Estimates, from a fitted model

For each compound: ML-estimated bulk modulus [GPa]; ML-estimated melting point [K]; ML-estimated average atomic volume [Å³]; ML-estimated Debye temperature [K]
Mo5Ba3, 42.8, 1352, 27, 170
Na$_{0.4}$Li$_{7.6}$SiO$_{6}$, 75, 1377, 9.3, 720
SrAs$_{2}$, 41.6, 1307, 26, 240
Fe$_{2}$CF$_{2}$, 79, 1090, 11.4, 380
RbFeAsO$_{4}$, 46.1, 1233, 16.2, 310
SmPrO$_{3}$ (C2/m), 143, 2408, 15.4, 380
Zn$_{2}$GaTaAs$_{4}$ (Pmn2$_{1}$), 63, 1323, 22, 280
CrRh$_{2}$O$_{6}$, 207, 1479, 10.4, 450
cerium monocarbide (CeC), 88, 2133, 18.9, 290
Ag$_{3}$F$_{6}$Sc, 58, 886, 14.4, 210
Ge$_{5}$S$_{8}$, 18.2, 812, 24, 220
Yb$_{2}$Sc, 23.6, 1091, 35, 150
scandium dioxide (ScO$_{2}$), 197, 2196, 10.7, 680
Ni5Sn, 177, 1429, 12.2, 360
Ni$_{2}$IrO$_{4}$ (Pnma), 184, 1581, 10.2, 390
MnBe7.44Zn4.56, 117, 1306, 10.7, 570